Estimates for ideal, clean interfaces

* W(110) on CaMoO4(112) (scheelite structure): ML-predicted r²SCAN+rVV10 (remark: this method failed a lab check: a work of adhesion's change between two substrates) interface separation energy 1.3 J/m²
* Fd-3m LiGa(110) on P3121 Te(10-10): ML-predicted r²SCAN+rVV10 (remark: this method failed a lab check: work of separation) work of separation per unit area 1.2 J/m²
* Ag(001)/W₅Si₃(101): ML-predicted r²SCAN+rVV10 (remark: this method has passed no lab check, and failed one on pairs that react) interface separation energy 2.5 J/m²
* I4/mcm Zr2Si(001) on I41/a HfGeO4(001): ML-predicted r²SCAN+rVV10 (remark: this method failed a lab check: work of separation) work of separation per unit area 3.2 J/m²